Estimates, from a fitted model

# ML-estimated Debye temperature Θ_D [K]; ML-estimated compression modulus [gigapascals]; ML-estimated thermal conductivity [W/(m K)]; ML-estimated volume per atom [Å³]
NiZrGe 440 160 6.7 15.6
LiFeN 480 88 13 10.5
Ir₀.₅₈Ni₀.₃₅₆₄Co₀.₀₀₃₆Se₂ 240 88 2.9 18.8
W₃Al 430 271 33 15.3
CdCe₄Co 160 41.0 0.8 27
RhAg₅ 240 123 90 16.4
Ta₀.₉₆Zr₀.₀₄ 260 198 39 18.3
La₂Cu₇ 230 79 24 17.6